Rough figures, taken from calculations and perturbed at random

compound & symmetry & case & method & remark & result \\
\hline
zinc-blende AlAs & F$\bar{4}$3m & tellurium-vacancy pair ($\mathrm{Te_{As}}$–$\mathrm{V_{Al}}$) & approximate HSE06 & - & (-1/-2) CTL below the CBM 1.17 eV \\
HfO$_{2}$ & Pca2$_{1}$ & lanthanum-scandium pair ($\mathrm{La_{Hf}}$–$\mathrm{Sc_{Hf}}$) & approximate HSE06 & - & binding energy E$_{b}$ (Fermi level at the conduction band minimum, positive = bound) -0.1 eV \\
fcc Rh & - & $\mathrm{V_{Rh}}$-mediated $\mathrm{Zr_{Rh}}$ diffusion & approximate r2SCAN & - & ΔE$_{m}$ for 3D migration 1.97 eV \\
cubic Sc2O3 & Ia-3 & Si on Sc's site next to a vacancy of O & approximate HSE06 & - & binding energy E$_{b}$ ($\mathrm{Si_{Sc}}^{+1}$ + $\mathrm{V_{O}}^{+1}$ → ($\mathrm{Si_{Sc}}$–$\mathrm{V_{O}}$)$^{+2}$, positive = bound) 0.62 eV \\
rutile TiO$_{2}$ & - & gallium-hydrogen pair ($\mathrm{Ga_{Ti}}$–$\mathrm{H_{i}}$) & approximate HSE06 & sensitive to the host's soft mode & binding energy E$_{b}$ (neutral pair from neutral constituents, positive = bound) 2.87 eV \\
La2O3 & P-3m1 & N migration by the interstitial mechanism, hexagonal, charge -3 & approximate r2SCAN & - & energy barrier for migration within the (0 0 1) plane 1.41 eV \\
zinc-blende GaP & - & silicon-silicon pair ($\mathrm{Si_{Ga}}$–$\mathrm{Si_{Ga}}$) & approximate HSE06 & - & binding energy E$_{b}$ ($\mathrm{Si_{Ga}}^{+1}$ + $\mathrm{Si_{Ga}}^{+1}$ → ($\mathrm{Si_{Ga}}$–$\mathrm{Si_{Ga}}$)$^{+2}$, positive = bound) -0.56 eV \\
cubic Y$_{2}$O$_{3}$ & Ia$\bar{3}$ & zirconium-vacancy pair ($\mathrm{Zr_{Y}}$–$\mathrm{V_{O}}$) & approximate HSE06 & - & binding energy E$_{b}$ ($\mathrm{Zr_{Y}}^{-1}$ + $\mathrm{V_{O}}^{-1}$ → ($\mathrm{Zr_{Y}}$–$\mathrm{V_{O}}$)$^{-2}$, positive = bound) -0.06 eV \\